formula, symmetry, functional, imaginary part of the dielectric function at 633 nm
PrZr2Si2, "I4/mmm, #139", ML-r2SCAN, 18.9
La3Ni2Ir2Si4, "P4/m, #83", ML-r2SCAN, 16.0